compound, space group, method, reflectivity below the band gap
Sn₂Cd₃ZnAs₆P₂, #119, ML-r2SCAN and r2SCAN+rVV10, 0.34
C₁₇H₁₉MnO₂, #2, ML-HSE06, 0.065
NiLa₂SiO₆, #68, ML-HSE06, 0.11
TlCsBr₄, #19, ML-r2SCAN and r2SCAN+rVV10, 0.09
Ba₁₅As₉I₂ClO₃₆, #204, ML-HSE06, 0.07
Ba₃P₄PdO₁₅, #59, ML-HSE06, 0.065
WBa₂F₈, #12, ML-HSE06, 0.040
CdBr₂, #156, ML-r2SCAN and r2SCAN+rVV10, 0.11
Mo₂BeSi₄O₁₂, #5, ML-HSE06, 0.08
Fe₂Tl₂O₇, #227, ML-HSE06, 0.27
NbPdO₃F, #2, ML-r2SCAN and HSE06, 0.13
Ni13VO16, C222, ML-HSE06, 0.16
Hf₂Ca₃O₇, #68, ML-PBEsol+U, 0.11
InGaBaTe₄, #198, ML-r2SCAN and r2SCAN+rVV10, 0.22
Tl₃PO₄, #44, ML-r²SCAN, 0.13
LuRb₃Si₂O₇, #194, ML-HSE06, 0.058
NaP₄N₇, #15, ML-r²SCAN, 0.10
FeMgSe₂O₆, #15, ML-r2SCAN+U and HSE06, 0.09
Ge(SeS3)2, P21/c, ML-r²SCAN, 0.17
Bi₂Sr₂O₂S₃, #12, ML-HSE06, 0.20
Sr6CaHf(AlO3)6, R-3, ML-HSE06, 0.07
Bi₂PdFeZr₂, #122, ML-r²SCAN, 0.42
NaSrHfSbO6, F-43m, ML-r2SCAN and HSE06, 0.10
RaSr₂Se₃, #71, ML-HSE06, 0.13